Machine-learning estimates, not calculations

ML-HSE06 gives the nearest-neighbour configuration of Al substituting for Ge and an interstitial Be atom in germanium a pair binding energy for a Fermi level at the valence band's top of 0.87 eV.
ML-predicted HSE06 predicts that Se on As's site next to a vacancy of As in CuAu-type InGaAs2 (an ordered alloy) has an energy gain upon Se_As(+1) + v_As(+1) + 2 e⁻ → Se_As–v_As(0) of -0.02 eV.
ML-estimated HSE06 predicts that the Si_Hf substitutional defect in the first coordination shell of one Mn atom in an interstitial position in monoclinic HfO2 has a binding energy with the Fermi level at the host's own trapped hole's level of 1.09 eV.
ML-estimated HSE06 gives substitutional P on the C site adjacent to the Ba_Si substitutional defect in 4H-SiC in P63mc a fixed-charge binding energy (q = 0) of 0.76 eV.
surrogate r2SCAN gives Br(O) diffusing via V(O) [+3] in hafnon, HfSiO4 a kinetic barrier to long-range diffusion of 3.09 eV.
estimated HSE06 gives a complex of B on the Zn site and Zn at an O site in wurtzite ZnO a defect-pair binding energy for B_Zn(+1) + Zn_O(0) → B_Zn–Zn_O(+1) of 1.59 eV.
ML-predicted HSE06 predicts that an extra, interstitial O atom beside Cu substituting for Al in α-Al2O3 (remark: shallow levels aren't counted) has a transition level above valence band (+2/+1) of 0.3 eV.
ML-predicted HSE06 gives a gallium atom at an interstitial site beside a molybdenum atom occupying a gallium site in beta-Ga2O3 in C2/m (remark: shallow levels aren't counted) a transition level for +3/+2 relative to the VBM of 3.36 eV.
estimated HSE06 predicts that a complex of vanadium in an interstitial position and carbon at a substitutional site in c-silicon has a complex binding energy (energy cost of separating the pair) for C_{Si}^0 + vanadium_{i}^0 -> (C_{Si}–vanadium_{i})^0 of 0.26 eV.
surrogate HSE06 gives the nearest-neighbour configuration of the B-on-Ga substitution and the Na_i defect in cubic GaAs a charge-neutral pair binding energy of -0.09 eV.
surrogate r2SCAN predicts that Br migration by the interstitial mechanism in TiO2 in P42/mnm (rutile, charge +3) has a hopping barrier for long-range diffusion of 1.25 eV.
ML-predicted r2SCAN gives N_Te with a neighbouring V_Te in charge state -1 in CdTe (zinc-blende) a hopping barrier for long-range diffusion of 1.91 eV.
ML-predicted r2SCAN gives the interstitial P atom [+3] in HfZrO4 (ordered ferroelectric) a hopping barrier for long-range diffusion of 1.41 eV.
estimated HSE06 predicts that interstitial Fe in the first coordination shell of F occupying one As site in zinc-blende AlAs in F-43m has a complex binding energy, F_As(-2) + Fe_i(0) → F_As–Fe_i(-2) of 1.09 eV.
ML-estimated HSE06 predicts that Ga on N's site next to interstitial Co in alpha-GaN has a binding energy (attraction positive) for Ga_N(-1) + Co_i(+1) → Ga_N–Co_i(0) of 1.57 eV.
ML-predicted HSE06 gives a nearest-neighbor pair of substitutional molybdenum on the boron sublattice and gallium replacing a boron atom in h-BN (remark: shallow levels aren't counted) a thermodynamic 0/-1 level above the valence band of 4.37 eV.
estimated HSE06 gives a nearest-neighbor pair of a V_S vacancy and Te replacing a S atom in bulk 2H-WS2 a fixed-charge binding energy for Te_S(0) + v_S(-1) → Te_S–v_S(-1) of 0.32 eV.
surrogate HSE06 gives a complex of barium in place of one zirconium atom and lanthanum in place of one zirconium atom in m-ZrO2 a binding energy of the -1 complex of 0.48 eV.
ML-HSE06 predicts that the B_In-Sr_Ga complex in InGaZnO4 in P2/m (an ordered alloy) has a complex binding energy, B_In(+1) + Sr_Ga(+1) → B_In–Sr_Ga(+2) of 0.94 eV.
estimated HSE06 gives Sn substituting for Al adjacent to a single Mo atom replacing Al in wurtzite AlN a reaction energy gain for Mo_Al(0) + Sn_Al(+1) → Mo_Al–Sn_Al(+1) of 0.1 eV.
ML-predicted HSE06 gives the nearest-neighbour pair of a single La atom replacing Si and Ca occupying one Zr site in zircon-type ZrSiO4 a binding energy (positive if they attract) (between neutral defects) of 1.37 eV.
surrogate HSE06 gives a complex of substitutional lithium on the silicon sublattice and substitutional zirconium on the silicon sublattice in beta-Si3N4 (remark: shallow levels aren't counted) a -1/-2 level, VBM-referenced of 2.18 eV.
ML-r2SCAN gives interstitial Se diffusion in In2O3 in Ia-3 (bixbyite, charge +4) a rate-limiting migration barrier of 1.67 eV.
estimated HSE06 gives a complex of the Mg-on-Y substitution and a single C atom replacing Y at nearest-neighbour separation in cubic Y2O3 in Ia-3 a binding energy associated with C_Y(+1) + Mg_Y(0) → C_Y–Mg_Y(+1) of 1.12 eV.
surrogate HSE06 predicts that a complex of F on the S site and substitutional Se on the S sublattice in bulk 2H-MoS2 has a binding energy (positive if they attract) (Fermi level at the valence band's top) of 0.03 eV.
ML-estimated HSE06 predicts that a single C atom replacing Al immediately neighbouring interstitial Cl in rhombohedral LaAlO3 (remark: shallow levels aren't counted) has a +3/+2 ionization level above the VBM of 0.37 eV.
ML-predicted HSE06 gives substitutional phosphorus on the silicon sublattice beside substitutional calcium on the silicon sublattice in α-quartz SiO2 in P3221 an energy gain upon Ca_Si(-2) + P_Si(-1) → Ca_Si–P_Si(-3) of -0.26 eV.
ML-predicted HSE06 predicts that K migration by the interstitial mechanism in Cu2O in Pn-3m (cuprite, charge +1) has an activation energy for migration of 0.24 eV.
ML-predicted HSE06 gives vacancy-mediated Hf diffusion in CaF2 in Fm-3m (fluorite-type, on Ca's site, paired with a vacancy of Ca, charge -2) a migration enthalpy of 2.48 eV.
ML-predicted HSE06 predicts that the nearest-neighbour pair of Be at a site normally held by Ge and the Ge-on-O substitution in rutile GeO2 has a binding energy (positive if they attract) (Be_Ge(0) + Ge_O(+4) → Be_Ge–Ge_O(+4)) of 6.01 eV.
estimated HSE06 gives Ca on Zn's site next to interstitial Cr in zinc-blende ZnS in F-43m (remark: shallow levels aren't counted) a thermodynamic 0/-1 level above the valence band of 3.25 eV.
ML-HSE06 gives the 1NN complex of Ca at a site normally held by Be with a single N interstitial in wurtzite BeO (remark: shallow levels aren't counted) a transition level below conduction band (+1/0) of 6.59 eV.